| crystal | method | remark | formation energy [eV per atom] |
|---|---|---|---|
| amorphous Mg68Si32 oxynitride with 22% N | ML-DFT (r2SCAN) | a learned potential made the glass | -2.46 |
| amorphous Ge22Sb19Te59 | ML-r2SCAN+D3 | a learned potential made the glass | 0.02 |
| amorphous Ge15Sb24Se61 | ML-r2SCAN+D3 | a learned potential made the glass | -0.18 |
| amorphous Si0.59Sr0.41O1.041N0.366 | ML-DFT (r2SCAN) | a learned potential made the glass | -2.60 |
| amorphous Si18S12Te62Se8 | ML-r2SCAN+D3 | a learned potential made the glass | -0.08 |
| amorphous Si5As3S92 | ML-r2SCAN+D3 | a learned potential made the glass | -0.08 |
| amorphous Ge17Si10Te5Se29S39 | ML-r2SCAN+D3 | a learned potential made the glass | -0.28 |
| amorphous Ta0.94Ti0.06O1.366N0.736 | ML-DFT (r2SCAN) | a learned potential made the glass | -2.06 |